Estimated by a model fitted to DFT

We ran ML-predicted r2SCAN+rVV10 on I4/mmm MoSi2(001) on Fd-3m Bi2Sn2O7(110) (remark: this method failed a lab check: work of separation) and found that its interface separation energy is 1.53 J/m^2.
We ran ML-predicted r2SCAN+rVV10 on cubic PtSn2(110) on top of cubic TbHg(111) and found that its interface separation energy is 2.12 J/m^2.
We ran ML-predicted r2SCAN+rVV10 on anti-ThCr2Si2-type Gd2BiO2(101) on top of tetragonal Hf5Te4(110) and found that its interface separation energy is 1.14 J/m^2.
We ran ML-predicted r2SCAN+rVV10 on the interface between beryllium(0001) and β-YF3-structured yttrium fluoride (001) (remark: this method failed a lab check: a work of adhesion's change between two substrates) and found that its work of interfacial separation per unit area is 0.53 J/m^2.
We ran ML-predicted r2SCAN+rVV10 on cubic MgPd(100) on top of hexagonal molybdenum disulfide (0001) (remark: this method failed a lab check: work of separation) and found that its interface separation energy is 1.14 J/m^2.
When hexagonal titanium(10-10) on top of hexagonal scandium diboride (10-11) is calculated with ML-predicted r2SCAN+rVV10, the interface separation energy is 3.87 J/m^2.
When P63/mmc AlTi4N3(0001) on P63/mmc Sr(10-11) is calculated with ML-predicted r2SCAN+rVV10, the interface separation energy is 2 J/m^2.
When P41212 SiO2(101) on P-3m1 SrMg2Sb2(0001) is calculated with ML-predicted r2SCAN+rVV10, the interface separation energy is 2.03 J/m^2.
We ran ML-predicted r2SCAN+rVV10 on orthorhombic Bi2TeO6(010) on top of orthorhombic strontium hydride (100) and found that its interface separation energy is 1.4 J/m^2.
We ran ML-predicted r2SCAN+rVV10 on CsCl-type NdZn(110) on top of orthorhombic indium(I) iodide (010) (remark: this method failed a lab check: work of separation) and found that its interface separation energy is 1.16 J/m^2.
We ran ML-predicted r2SCAN+rVV10 on η′-Cu6Sn5(100) on top of cubic beryllium sulfide (110) (remark: this method failed a lab check: work of separation) and found that its interface separation energy is 0.57 J/m^2.
We ran ML-predicted r2SCAN+rVV10 on R32 Ni3S2(10-11) on Pa-3 PtP2(100) (remark: this method failed a lab check: work of separation) and found that its interface separation energy is 1.95 J/m^2.
When tetragonal copper dialuminide (101) on top of tetragonal titanium trialuminide (101) is calculated with ML-predicted r2SCAN+rVV10, the interface separation energy is 2.94 J/m^2.
When Pm-3n Cr3Si(111) on P63/mmc K3Sb(0001) is calculated with ML-predicted r2SCAN+rVV10 (remark: this method failed a lab check: work of separation), the interface separation energy is 1.35 J/m^2.
We ran ML-predicted r2SCAN+rVV10 on the interface between potassium(110) and Ti-terminated 211 MAX-structured Ti2SC(0001) (remark: this method has passed no lab check, and failed one on pairs that react) and found that its work of interfacial separation per unit area is 0.84 J/m^2.
We ran ML-predicted r2SCAN+rVV10 on anti-ThCr2Si2-type La2BiO2(101) on top of cubic niobium carbide (100) and found that its interface separation energy is 1.11 J/m^2.
We ran ML-predicted r2SCAN+rVV10 on trigonal discandium carbide (0001) on top of cubic calcium telluride (100) (remark: this method failed a lab check: work of separation) and found that its interface separation energy is 1.01 J/m^2.
When tetragonal Y2BiO2(001) on top of rocksaline MgMoN2(10-12) is calculated with ML-predicted r2SCAN+rVV10 (remark: this method failed a lab check: work of separation), the interface separation energy is 2.46 J/m^2.
We ran ML-predicted r2SCAN+rVV10 on fcc platinum(111) on top of tetragonal Mo3B2(100) and found that its interface separation energy is 4.96 J/m^2.
We ran ML-predicted r2SCAN+rVV10 on β-Mo2N(001) on top of rhombohedral KPrS2(10-14) (remark: this method failed a lab check: work of separation) and found that its interface separation energy is 1.23 J/m^2.
We ran ML-predicted r2SCAN+rVV10 on tetragonal pentatungsten trisilicide (110) on top of tetragonal pentatantalum trisilicide (110) and found that its interface separation energy is 5.82 J/m^2.
When fcc cobalt(100) on top of orthorhombic yttrium monosilicide (010) is calculated with ML-predicted r2SCAN+rVV10, the interface separation energy is 2.7 J/m^2.
When P-3m1 HfTe2(0001) on F-43m AlAs(110) is calculated with ML-predicted r2SCAN+rVV10 (remark: this method failed a lab check: work of separation), the interface separation energy is 0.21 J/m^2.
When D022 NbGa3(101) on top of cubic Cu3Au(111) is calculated with ML-predicted r2SCAN+rVV10, the interface separation energy is 2.92 J/m^2.